Estimates, from a fitted model

Columns: ML-estimated E_g [eV]; ML-estimated thermal conductivity κ [W/(cm K)]
KCu₀.₉₉Ag₀.₀₁SnSe₃ is 1.18, 0.0069
FeMnO₃ is 1.51, 0.065
YbTl5O4 is 1.87, 0.0141
FeLiSb₂O₇ is 2.67, 0.064
EuP4Li0.3H0.7O12 is 3.79, 0.0315
Pb₅In₃F₁₉ [P1̄] is 4.89, 0.0104
Mg₀.₉Hg₀.₁Se is 2.91, 0.0160
Na₃Bi₀.₉Sb₀.₁O₄ is 2.67, 0.0264
FeBiS₃ is 0.57, 0.0165
Lu₀.₉₉Ce₀.₀₁AlO₃ is 7.91, 0.067
CsPbI₀.₅Br₂.₅ is 2.28, 0.00244
Ge0.6TePb0.4 is 0.47, 0.0076
Hg₃Tl₂O₄ is 2.02, 0.0125
GaDySrO₄ is 4.97, 0.0283
CsCd4Ga5O12 is 2.91, 0.0407
B₅.₉₄Al₀.₀₆P is 3.29, 0.63